Machine-learning estimates, not calculations

Formula, Space group, System, Method, Remark, Result
monoclinic HfO₂, -, Lu-on-Hf substitution neighboring a Te-on-O substitution, surrogate HSE06 hybrid DFT, shallow levels aren't counted, transition level above valence band (+5/+3) 1.13 eV
HfZrO₄, Pc, "Ga-on-Hf substitution neighboring a Ge-on-Zr substitution, modeled as an ordered alloy", ML-predicted HSE06 hybrid DFT, shallow levels aren't counted, transition level above valence band (+1/0) 0.74 eV